compound & space group & functional & ε$_{2}$^inter(1.5 eV) \\
\hline
ScNb4AlIn & Cmmm & ML-DFT-r2SCAN & 29 \\
Mg$_{3}$C$_{2}$PdSn$_{3}$ & P-62m & ML-DFT-r2SCAN & 19 \\
V$_{6}$NiSi$_{2}$ & P-62m & ML-DFT-r2SCAN & 37 \\
CoIrCuGe & F-43m & ML-DFT-r2SCAN & 28 \\
Cu$_{2}$Mo$_{18}$IrRh$_{3}$ & Pm-3 & ML-DFT-r2SCAN & 52 \\
Rb$_{6}$O & P6$_{3}$/m & ML-DFT-r2SCAN & 0.8 \\
CoNiRh$_{4}$Ga$_{2}$ & P4/mmm & ML-DFT-r2SCAN & 36 \\
La$_{2}$NiAu$_{3}$Sn$_{2}$ & Cmmm & ML-DFT-r2SCAN & 21 \\
Hf2Be3Bi & R-3m & ML-r²SCAN+rVV10 & 23 \\
Zr$_{8}$Ti$_{4}$Cu$_{3}$C$_{2}$N & P4/mmm & ML-DFT-r2SCAN & 24 \\
SrIrGe & C2/m & ML-DFT-r2SCAN & 17 \\
HfNb4Ir5 & P4/mmm & ML-DFT-r2SCAN & 9 \\
Y3AuIn3Pd2 & P-62m & ML-DFT-r2SCAN & 31 \\
CaLaNi$_{3}$ & Cmcm & ML-DFT-r2SCAN & 25 \\
Nb$_{3}$Mo$_{7}$ & C2/m & ML-DFT-r2SCAN & 33 \\
Ta$_{2}$V$_{3}$Mn & P6$_{3}$/mmc & ML-DFT-r2SCAN & 42 \\